Estimates, from a fitted model

# ML-estimated high-frequency dielectric constant; ML-estimated Debye temperature [kelvin]
Ca2Sb4WF30 is 2.0 243
K4ZnSn2HgS8 is 4.5 202
ErGaO3 is 3.7 486
In0.013Ge0.969Ga0.013Mo0.005O2 is 3.2 464
GeNCl (Pmn21) is 3.7 301
La2Pt2O5 is 6.0 328
In4Se7Sn is 7.8 179
Cu2ZnSnS0.8Se3.2 is 9 255
YbFeSeCl10 is 3.5 155
TaMg2GaN4 is 5.0 509
OAs is 4.3 219
BaCl2O4 is 3.0 206
Sn2Sb2Te4Se is 37 173
BaB2Ga2N7 is 3.8 380
Na2Zn9Cd2Co3As11 is 12 262
CsZnF3 is 2.2 272
B0.096Al0.024Ga0.38In0.5P is 9 361
orthorhombic RbGaO2 (#33) is 2.9 336
NaInSnO4 is 3.6 445
CrAg11Ge2PS13 is 6.7 194
SrMg2P2 is 6.9 424
hexagonal CaNaAs (#194) is 7.4 329
Na3LuTa2O8 is 3.5 381
MnGaO2 is 4.5 447
ZrAg2PbS4 is 9 194
LiCo0.9Cu0.1F4 is 2.4 413
MnBi0.2Sb1.8Te4 is 30 165
Tb0.25Pr0.75ScO3 is 4.4 517
hexagonal Al0.64In0.36N (#186) is 4.8 620
Rb3C2Br11 is 3.2 116
Al0.12In0.5Ga0.3724PPd0.0076 is 9 357
Li6Ru4SO13 is 5.6 453